Estimated by a model fitted to DFT

## 4H-SiC, As_C-Be_Si pair
ML-HSE06 results
fixed-charge binding energy (q = -1): 1.93 eV

## HfO2, In in interstitial configuration [+1], monoclinic
ML-predicted HSE06 results
migration barrier: 2.17 eV

## α-quartz SiO2, P_i in charge state 0
ML-estimated r2SCAN results
migration enthalpy: 1.13 eV

## beta-Si3N4 in P63/m, Cd-on-Si substitution in the first coordination shell of the Sb_Si substitutional defect
ML-HSE06 results
remark: shallow levels aren't counted
transition level above valence band (+1/0): 0.35 eV

## GaAs in F-43m, +3 state of mobile interstitial Co, zinc-blende
estimated HSE06 results
kinetic barrier to long-range diffusion: 1.06 eV

## wurtzite GaN, Ba at a site normally held by Ga and an interstitial Be atom on neighbouring sites
ML-predicted HSE06 results
neutral-state association energy: 3.83 eV

## diamond cubic Si in Fd-3m, complex of S on the Si site and an extra, interstitial Cr atom
ML-HSE06 results
complex binding energy, S_Si(0) + Cr_i(0) → S_Si–Cr_i(0): 1.4 eV

## corundum (Al2O3), Re on Al's site next to interstitial Li
surrogate HSE06 results
binding energy (positive if they attract) (Re_Al(-2) + Li_i(-1) → Re_Al–Li_i(-3)): 1.41 eV

## GeO2 in P3121, Mn(i) [+1], α-quartz
surrogate r2SCAN results
long-range migration barrier: 0.31 eV

## Hf0.5Zr0.5O2 in hafnia's polar orthorhombic form, with Hf and Zr in alternate (001) planes, Y substituting for Hf in the first coordination shell of one Zn atom in place of a host Hf atom
estimated HSE06 results
remark: shallow levels aren't counted
ε(-1/-3) above the valence band maximum: 1.5 eV

## monoclinic ZrO2 in P21/c, Al on Zr's site next to Sn on Zr's site
ML-estimated HSE06 results
complex binding energy with E_F at mid-gap: 0.16 eV

## beta-Ga2O3 in C2/m, interstitial Cl beside a S_O substitution
surrogate HSE06 results
remark: shallow levels aren't counted
ε(+1/0) − E_V: 2.88 eV

## bixbyite In2O3 in Ia-3, Al_In-Mo_In pair
surrogate HSE06 results
remark: shallow levels aren't counted
+3/+2 thermodynamic level (from VBM): 1.69 eV